Machine-learning estimates, not calculations

crystal; symmetry; case; method; remark; result
silicon; -; 1NN complex of one Al atom in place of a host Si atom with a single Si vacancy; ML-predicted HSE06; shallow levels aren't counted; -1/-2 thermodynamic level (from VBM) 1.08 eV
monoclinic HfO2; P21/c; 1NN complex of a single Zr atom replacing Hf with an interstitial Fe atom; ML-HSE06; shallow levels aren't counted; 0/-1 thermodynamic level (from VBM) 5.31 eV